Estimates for ideal, clean interfaces

We ran surrogate r2SCAN+rVV10 on Ca(111) bonded to BiOCl(001) (matlockite type) (remark: this method failed a lab check: a work of adhesion's change between two substrates) and found that its work of separation is 0.8 J/m².